Approximate values from a learned model for known or invented materials (not simulated directly):

[ML-r²SCAN+rVV10] C4H4CoCl2N6 [C2/c]: mean electron effective mass = 18.9 m_e
[an ML model of the study of a defect (r²SCAN+rVV10, against HSE06's band edges)] AgZnGaS3 [C2221], F on S's site (remark: further charges may be stable): defect's formation energy in mid-gap, under the growth that favours it = 1.30 eV